Estimated by a model fitted to DFT

{"formula": "Ti5Si4(101) grown on Ti5Se4(110)", "xc": "ML-estimated r²SCAN+rVV10", "work of separation [J/m²]": 1.63}